Machine-learning estimates for possibly hypothetical materials.

CsTbZnSe3 (Cmcm), N on Se's site by ML-DD-RSH-CAM (remark: further charges may be stable; 4f levels left out) => (0/−) charge transition level above the VBM 0.77 eV
BAl3P4 (P-43m), Mg on B's site by ML-hybrid DFT (HSE06) (remark: further charges may be stable) => (0/−) charge transition level above the VBM 0.18 eV
ScNbO4 (P2/c, No. 13), Zn(Sc) center by ML-DD-RSH-CAM (remark: further charges may be stable) => (0/−) charge transition level above the VBM 1.71 eV
Ca6HfO8 (Fm-3m), Sc on Ca's site by ML-DD-RSH-CAM (remark: further charges may be stable) => (0/−) charge transition level above the VBM 7.27 eV
WS2 (R3m, No. 160), Nb(W) center by ML-r2SCAN+rVV10 with HSE06 band edges (remark: further charges may be stable) => (0/−) charge transition level above the VBM 0.07 eV
In(SeO3)(ONa) (P-1, No. 2), Na(i) center by ML-hybrid DFT (HSE06) (remark: further charges may be stable) => (0/−) charge transition level above the VBM 3.75 eV
CdIn4As4S (R3m, No. 160), Mg(In) center by ML-hybrid DFT (HSE06) (remark: further charges may be stable) => (0/−) charge transition level above the VBM 0.03 eV
Al2SiTe (I-42d, No. 122), Ga(Al) center by ML-r2SCAN+rVV10 with HSE06 band edges (remark: further charges may be stable) => (0/−) charge transition level above the VBM 1.56 eV
CdBeSe2 (Pna2_1, No. 33), N(Se) center by ML-r2SCAN with HSE06 band edges (remark: further charges may be stable) => (0/−) charge transition level above the VBM 0.24 eV
Ba2ZnSi2O7 (C2/c, No. 15), Ag(Zn) center by ML-hybrid DFT (HSE06) (remark: further charges may be stable) => (0/−) charge transition level above the VBM 2.05 eV
AgMg2InTe4 (Cm), Mg on In's site by ML-hybrid DFT (HSE06) (remark: further charges may be stable) => (0/−) charge transition level above the VBM 0.11 eV
Mg2(BO3)F (Pnma), N on O's site by ML-r2SCAN with HSE06 band edges (remark: further charges may be stable) => (0/−) charge transition level above the VBM 3.02 eV